Machine-learning estimates, not calculations

formula	method	remark	result
I4/mcm CuAl2(101) on P63/mmc Cd(10-10)	surrogate r²SCAN+rVV10	-	work of separation (WoS) 1.54 J/m^2
Cu15Si4 (100) [I-43d] on a TaC (100) [Fm-3m] substrate	surrogate r²SCAN+rVV10	-	work of separation (WoS) 2.32 J/m^2
MgCl2 (0001) [P-3m1] on a KCl (100) [Fm-3m] substrate	surrogate r²SCAN+rVV10	-	work of separation (WoS) 0.17 J/m^2
F-43m CdSe(110) on I-42d AgAlTe2(110)	surrogate r²SCAN+rVV10	-	work of separation (WoS) 0.89 J/m^2
Ce (111)/AlPO4 (10−12) interface	surrogate r²SCAN+rVV10	this method failed a lab check: a work of adhesion's change between two substrates	interfacial cleavage energy 1.68 J/m^2
PrH2 (111) [Fm-3m] on a Fe (100) [Im-3m] substrate	surrogate r²SCAN+rVV10	-	work of separation (WoS) 2.65 J/m^2
P42/mnm V8N(100) on I41/amd Sn(101)	surrogate r²SCAN+rVV10	-	work of separation (WoS) 3.16 J/m^2
I4/mcm Ir3Si(101) on Pm-3m ErMg(111)	surrogate r²SCAN+rVV10	-	work of separation (WoS) 4.4 J/m^2
V6C5 (0001) [P3112] on a HoTl (111) [Pm-3m] substrate	surrogate r²SCAN+rVV10	-	work of separation (WoS) 3.52 J/m^2
CaCd2Sb2 (0001) [P-3m1] on a KLaTe2 (0001) [R-3m] substrate	surrogate r²SCAN+rVV10	-	work of separation (WoS) 0.47 J/m^2
PtGe (101) [Pnma] on a BP (110) [F-43m] substrate	surrogate r²SCAN+rVV10	this method failed a lab check: work of separation	work of separation (WoS) 2.08 J/m^2
Sc2C (0001) [P-3m1] on a SiO2 (100) [P41212] substrate	surrogate r²SCAN+rVV10	this method failed a lab check: work of separation	work of separation (WoS) 3.33 J/m^2
DyH2 (111) [Fm-3m] on a Pd (111) [Fm-3m] substrate	surrogate r²SCAN+rVV10	-	work of separation (WoS) 3.36 J/m^2
PbI2 (0001) [P63mc] [4H polytype] on a Bi2GeO5 (100) [Cmc21] substrate	surrogate r²SCAN+rVV10	-	work of separation (WoS) 0.21 J/m^2
NbIr (100) [P4/mmm] on a SrTiO3 (100) [Pm-3m] substrate	surrogate r²SCAN+rVV10	this method failed a lab check: work of separation	work of separation (WoS) 2.7 J/m^2
Im-3m W(100) on I-42d AgInSe2(110)	surrogate r²SCAN+rVV10	this method failed a lab check: work of separation	work of separation (WoS) 2.5 J/m^2